ML estimates for possibly hypothetical materials (not simulated directly):

When a (3-2-11)-oriented surface of AlKO8Se2 (space group P-3) is calculated with ML-DFT (r2SCAN), the ionization energy is 8.06 eV.
We ran ML-DFT (r2SCAN) on the (112) surface of BaCN2 (space group I4/mcm) and found that its ionization energy is 3.83 eV.
We ran ML-DFT (r2SCAN) on a (010)-oriented surface of Be2N3P (space group Cmc21) and found that its ionization energy is 6.63 eV.
We ran ML-r2SCAN+rVV10 on a (010)-oriented surface of SSc2Se2 (space group Cc) and found that its ionization energy is 5.81 eV.
We ran ML-r2SCAN+U+rVV10 on a (11-2)-oriented surface of Fe2O14P4Pb (space group P-1) and found that its ionization energy is 7.66 eV.
We ran ML-DFT (r2SCAN) on a (001)-oriented surface of Nb3O8Tl (space group P21/m) and found that its ionization energy is 6.59 eV.
We ran ML-r2SCAN+rVV10 on a (100)-oriented surface of Al2MgS4 (space group Fd-3m) and found that its ionization energy is 6.44 eV.
When a (101)-oriented surface of BaBr4Hg (space group P21/c) is calculated with ML-DFT (r2SCAN), the ionization energy is 7.09 eV.
We ran ML-r2SCAN+rVV10 on a (0001)-oriented surface of BiIrS2 (space group R-3m) and found that its ionization energy is 4.27 eV.
We ran ML-r2SCAN+rVV10 on the (0001) surface of Cd2Al2S5 (space group P-3m1) and found that its ionization energy is 5.50 eV.
We ran ML-DFT (r2SCAN) on a (210)-oriented surface of Cd2MgO12Pm4W (space group Fm-3m) (remark: 4f levels left out) and found that its ionization energy is 5.32 eV.
We ran ML-DFT (r2SCAN) on a (010)-oriented surface of Mg3Nb2O8 (space group C2/c) and found that its ionization energy is 7.06 eV.
When a (100)-oriented surface of CuErS2 (space group Pnma) is calculated with ML-DFT (r2SCAN) (remark: 4f levels left out), the ionization energy is 5.67 eV.
We ran ML-DFT (r2SCAN) on a (100)-oriented surface of K3Mg3O14RbZn9 (space group P-1) and found that its ionization energy is 4.33 eV.
When a (010)-oriented surface of AsLiMo2S3 (space group Pm) is calculated with ML-r2SCAN+rVV10, the ionization energy is 4.62 eV.
We ran ML-DFT (r2SCAN) on the (100) surface of ZnMnFeO4 (space group Pnma) and found that its ionization energy is 4.71 eV.